These calculated values have been blurred a little, so none is exact

Calculations on a nearest-neighbor B_Si–O_C pair in 4H-silicon carbide with approximate HSE06 yield a pairing energy for neutral pair from neutral constituents (isolated defects minus complex) of 3.67 eV. Calculations on an Al_Hf center in monoclinic hafnium oxide with approximate HSE06 yield a trap level Et − Ev (0/-) of 0.96 eV. With approximate HSE06, we obtain for a nearest-neighbor C_O–N_O pair in corundum (alumina) a pairing energy for C_O[0] + N_O[0] → (C_O–N_O)[0] (isolated defects minus complex) of 2.33 eV. Calculations on As on Si's site next to C on Si's site in diamond cubic Si (Fd-3m) with approximate HSE06 yield a pairing energy for neutral pair from neutral constituents (isolated defects minus complex) of -0.25 eV. Calculations on a nearest-neighbor Ga_Hf–H_i pair in HfZrO4 (HZO) (No. 7) (long-range-ordered alloy) with approximate HSE06 yield a trap level Et − Ev (0/2-) of 4.84 eV. With approximate HSE06, we obtain for a nearest-neighbor C_O–Y_Zr pair in monoclinic zirconia (No. 14) a trap level Et − Ev (3+/2+) of 3.22 eV. Calculations on vacancy-mediated Be diffusion on the Al sublattice in AlN (aluminum nitride) (4- charge state) with approximate r2SCAN (remark: The guest and the vacancy have formal charges of one sign, so they may repel, and be kept together only by the definition) yield an energy barrier for migration within the (0 0 1) plane of 1.99 eV. Calculations on a nearest-neighbor N_O–P_Si pair in zircon (ZrSiO4) with approximate HSE06 (remark: the host may rearrange around N_O–P_Si(+3)) yield a trap level Et − Ev (3+/2+) of 0.28 eV. With approximate HSE06, we obtain for a Mn_Ga center in GaN (gallium nitride) a trap depth Ec − Et (0/-) of 1.95 eV. With approximate HSE06, we obtain for S on O's site next to Zr on Si's site in alpha-quartz SiO2 (P3221) (remark: some electrons of S_O–Zr_Si(-2) may be the host's own) a pairing energy for Fermi level at the conduction band minimum (isolated defects minus complex) of 1.22 eV. With approximate r2SCAN, we obtain for interstitial Ti (Ti_i) diffusion in bulk 2H-tungsten disulfide (No. 194) (2+ charge state, unpaired electrons: 2) (remark: r2SCAN's barrier changed by -0.15 eV from the smaller supercell to the larger, so it may not be converged in the cell's size) an energy barrier for migration within the (0 0 1) plane of 0.96 eV.